| formula | space group | functional | magnitude of the valence-band spin splitting [meV] |
|---|---|---|---|
| Ag2Cd3HfCa3I14Cl4 | P-1, No. 2 | ML-r2SCAN + spin-orbit coupling | 0.0 |
| La2Li4Cs2GeTe4S4 | P-1, No. 2 | ML-r2SCAN + spin-orbit coupling | 0.0 |
| Mn2ZrS6 | P42/m, No. 84 | ML-r2SCAN + spin-orbit coupling | 0.0 |
| SnAg2GeS4 | Cm, No. 8 | ML-r2SCAN + spin-orbit coupling | 4.9 |